# Values estimated by a neural network for known or invented materials

Within ML-r²SCAN, Pt7Sr12 (P-1) is found to have a shear modulus of 16.6 GPa.
The (110) surface plane of Zn2AgPt2 (#127) was studied in ML-r²SCAN, where its work function equals 4.48 eV.